# Predictions of a model fitted to DFT for known or invented materials (not calculations)

* FeLu (space group Pm-3m): ML-DFT (PBEsol) formation energy 0.01 eV per atom
* (130)-oriented Sm3CoO surface (space group Cmcm): ML-r2SCAN meta-GGA surface energy 0.91 J/m²
* TaS3(10-1)/A15 W(110) junction: ML-r2SCAN+rVV10 (remark: this method failed a lab check) work of separation 2.78 J/m²
* (10-10)-oriented CuAl5O9 surface (space group P321): ML-r2SCAN meta-GGA ionization potential 7.20 eV